Compound; Space group; Case; Functional; Remark; Result
Sr0.5Pb0.5TiO3/K0.5Na0.5SbO3 on a (001) LaScO3 substrate; -; -; an ML model of a dielectric-dependent hybrid + SOC; this method failed a lab check; CBO (K0.5Na0.5SbO3 relative to Sr0.5Pb0.5TiO3) -1.96 eV
Mg6NiAu5; #65; (100)-oriented surface; ML-DFT (r2SCAN); -; electron work function 4.10 eV
CaAu5 contact to 4H-SiC(000-1); -; -; ML-r²SCAN with HSE06 band edges; this method failed a lab check; electron Schottky barrier 1.18 eV
Ba0.5Ca0.5TiO3/PbHf0.5Sn0.5O3 on a (001) LaScO3 substrate; -; -; an ML model of a dielectric-dependent hybrid + SOC; this method failed a lab check; CBO (PbHf0.5Sn0.5O3 relative to Ba0.5Ca0.5TiO3) 0.50 eV